Machine-learning estimates, not calculations

Within ML-estimated HSE06, Sc on Si's site next to Se on O's site in alpha-quartz SiO2 is found to have a complex binding energy for total charge +3 of 4.57 eV.